Estimates, from a fitted model

Columns: ML-estimated a-axis length [ångströms]; ML-estimated volume per atom [Å³]; ML-estimated Debye θ [K]; ML-estimated indentation hardness [GPa]
MnPPd4.4Pt0.6 [P4/mmm] is 3.823 14.5 268 3.7
Co0.9Nb0.9Ni0.16Ir0.04SnC [P63/mmc] is 3.515 13.9 376 5.5
tetragonal Er<sub>2</sub>GeNi<sub>2</sub>S<sub>7</sub> [P-42<sub>1</sub>m] is 8.56 19.2 310 4.6
trigonal Cl<sub>2</sub>Er [P-3m1] is 3.959 26 194 1.7
tetragonal AgH<sub>6</sub>Nb [P4<sub>2</sub>/mcm] is 5.084 8.6 300 2.4
tetragonal Mg<sub>0.22</sub>Fe<sub>0.78</sub>As<sub>2</sub>O<sub>4</sub>F<sub>0.31</sub> [P4<sub>2</sub>/mbc] is 9.47 14.5 322 2.9
YbPt4In [F-43m] is 7.64 17.5 219 5.5
Zr8In4H11 [P-42m] is 3.773 12.7 367 4.6
cubic Gd<sub>4</sub>HS [F-43m] is 7.09 24 219 2.5
trigonal Bi<sub>2</sub>In<sub>2</sub>K<sub>2</sub>O<sub>7</sub> [P321] is 6.32 16.8 265 3.4
Ni0.3155Fe2.8395Co0.145Ge [P63/mmc] is 5.108 12.1 365 5.4
cubic CeO<sub>12</sub>P<sub>4</sub>Rh<sub>3</sub> [Im-3] is 9.95 13.2 407 9
RbMnP3O9 [P-6c2] is 7.14 14.1 415 4.4
Rb6CuCl8 [Fm-3m] is 10.82 32 167 0.70
AlH9C3 [P42/n] is 10.64 10.0 334 1.6
LaNaO2 [R-3m] is 3.805 16.0 379 4.2
rhombohedral Er<sub>4</sub>O<sub>9</sub>Sr<sub>3</sub> [R3] is 6.49 15.5 380 6.8
tetragonal B<sub>2</sub>Co<sub>5</sub>Ga [I4/mcm] is 6.78 9.8 485 10
cubic NaI<sub>0.95</sub>Cl<sub>0.05</sub> [Fm-3m] is 6.77 34 168 0.16
rhombohedral AlS<sub>3</sub>Sn [R-3] is 6.43 22 250 2.4
hexagonal W<sub>0.97</sub>Mo<sub>0.03</sub>C [P-6m2] is 2.896 10.4 658 30
VCo2.75Rh0.25 [Pm-3m] is 3.639 11.4 520 3.7
Tl2PbF6 [Fm-3m] is 7.43 17.8 149 1.3
Y0.59Zr0.41Fe2 [Fd-3m] is 7.27 15.8 377 6.5